Estimates, from a fitted model

For each compound: ML-estimated effective electron mass [m₀]; ML-estimated shear modulus [GPa]
Y5S7 | 0.72, 34
In2Te3As8 | 0.23, 20
Cs2CdSi2As2P2 | 0.65, 15
SrCr6S8 | 1.7, 40
Be2LiN3O7 | 6.9, 16
Nb2MgCa3O9 | 1.4, 80
B0.9Ge0.1 | 0.58, 140
NaO12P3Ti2 | 11, 50
CdCr2Ti3Zr3Se16 | 1.1, 26
Ce2Be2B2Te3O6 | 4.4, 32
Ba8P4H2O (No. 139) | 0.39, 19
Cd0.94Be0.06In2S4 | 0.16, 24
GeSbS3 | 0.51, 15
Zn2Ge | 0.14, 36
Cd1.15In1.7Sn0.141Ge0.009O4 | 0.22, 49
Mg7Tm2Si3Ge2 | 0.38, 52